Surrogate-model predictions

surrogate HSE06 gives interstitial arsenic diffusion in YF3 [Pnma] (orthorhombic, charge -1) a migration enthalpy of 0.64 eV.
surrogate HSE06 predicts that Sn on B's site next to Ti on B's site in cubic BN has a charge-neutral pair binding energy of 1.61 eV.
estimated HSE06 gives a complex of an empty Si lattice site and Ge at a site normally held by Si at nearest-neighbour separation in c-Si (remark: shallow levels aren't counted) a location of ε(-1/-2) above the valence band edge of 1.04 eV.
ML-predicted HSE06 gives the nearest-neighbour pair of Lu on the Ga sublattice and an interstitial Cu atom in wurtzite GaN a binding energy of the +2 complex of 0.23 eV.
ML-predicted HSE06 gives C on O's site next to Sr on Mg's site in B1 MgO (remark: shallow levels aren't counted) a thermodynamic charge transition level (0/-1) from the valence band of 3.59 eV.
surrogate HSE06 gives a complex of Zn at a Zr site and interstitial Na in HfZrO4 [Pc] (an ordered alloy) an energy lowering upon pairing, Zn_Zr(-2) + Na_i(+1) → Zn_Zr–Na_i(-1) of 1.09 eV.
estimated HSE06 gives Ca at a site normally held by Hf and Ca substituting for Hf side by side in monoclinic HfO2 (remark: shallow levels aren't counted) a -1/-2 transition level relative to the CBM (downward) of 4.59 eV.
ML-estimated HSE06 gives a complex of beryllium in place of one carbon atom and an extra, interstitial nitrogen atom in 4H-SiC an energy gain upon Be_C(-1) + N_i(0) → Be_C–N_i(-1) of 2.07 eV.
estimated HSE06 gives Se substituting for As next to an extra, interstitial Li atom in zinc-blende GaAs [F-43m] a neutral-state association energy of -0.12 eV.
estimated HSE06 predicts that the Bi_Ge-Te_Ge pair in diamond-cubic Ge (remark: shallow levels aren't counted) has a +3/+1 thermodynamic level (from VBM) of 0.24 eV.
surrogate HSE06 gives an interstitial Be atom next to an extra C atom between lattice sites in θ-Al2O3 (remark: shallow levels aren't counted) a thermodynamic charge transition level (0/-2) from the valence band of 6.3 eV.
ML-estimated HSE06 predicts that the interstitial S atom, q = +2 in Y3Al5O12 [Ia-3d] (garnet) has an energy barrier for diffusion (excluding formation) of 1.31 eV.
ML-predicted HSE06 predicts that interstitial Ge atoms in the +4 charge state in tetragonal ZrO2 has an activation energy for migration of 2.47 eV.
ML-estimated HSE06 gives an interstitial O atom and Li at an interstitial site on neighbouring sites in β-Ga2O3 a stabilization energy of the pair in Li_i(+1) + O_i(-2) → Li_i–O_i(-1) of 1.68 eV.
ML-estimated r2SCAN predicts that the W interstitial in charge state +2 in BeO (wurtzite) has a hopping barrier for long-range diffusion of 2.19 eV.
estimated HSE06 predicts that Ga replacing a Ti atom next to a Zr_Ti substitution in anatase TiO2 (remark: shallow levels aren't counted) has a ε(+1/0) − E_V of 0.68 eV.
ML-HSE06 gives a Mo atom occupying an Y site paired with a Zr_Y substitution in cubic Y2O3 [Ia-3] (remark: shallow levels aren't counted) a location of ε(+2/+1) above the valence band edge of 3.73 eV.
surrogate HSE06 predicts that Ga on O's site next to interstitial Li in α-quartz SiO2 [P3221] has a fixed-charge binding energy (q = +4) of -1.53 eV.
ML-r2SCAN predicts that Fe_int in the +1 charge state in zircon, ZrSiO4 has a rate-limiting migration barrier of 0.42 eV.
ML-estimated HSE06 predicts that Ba on Al's site next to Y on Al's site in wurtzite AlN has a E_B (neutral) of 0.15 eV.
surrogate HSE06 predicts that Ga in place of one Si atom beside Al replacing a Si atom in hafnon (HfSiO4) has a neutral-state association energy of 0.48 eV.
surrogate DFT (r2SCAN) gives interstitial vanadium diffusion in zincblende ZnTe (+2 charge state) a migration barrier of 1.25 eV.
estimated HSE06 predicts that a complex of a vacant Ca site and the B_Ca substitutional defect at nearest-neighbour separation in fluorite CaF2 has a binding energy (positive if they attract) (Fermi level at the conduction band's bottom) of -0.67 eV.
estimated r2SCAN gives Se_N–V_N pair in TiN (rock-salt) a migration energy of 3.73 eV.
estimated HSE06 gives the Se-on-O substitution paired with a single O vacancy at nearest-neighbour distance in bixbyite In2O3 [Ia-3] a Fermi-level-dependent binding energy at the host's own trapped hole's level of -2.55 eV.
surrogate HSE06 predicts that a Ge atom occupying a Zn site next to a F_i interstitial in crystalline InGaZnO4, with Ga and Zn ordered in rows (remark: shallow levels aren't counted) has a +2/+1 level, VBM-referenced of 0.1 eV.
ML-predicted HSE06 predicts that substitutional C on the N site paired with one Cr atom in an interstitial position at nearest-neighbour distance in beta-Si3N4 (remark: shallow levels aren't counted) has a +2/+1 charge-state transition energy above the VBM of 1.16 eV.
estimated HSE06 predicts that interstitial N directly beside Mg occupying one Zn site in wurtzite ZnO [P63mc] has a binding energy (positive if they attract) (Mg_Zn(0) + N_i(+2) → Mg_Zn–N_i(+2)) of 0.15 eV.
surrogate HSE06 predicts that a Mg atom occupying a C site paired with a Na interstitial in diamond (remark: shallow levels aren't counted) has a ε(+1/0) − E_V of 1.48 eV.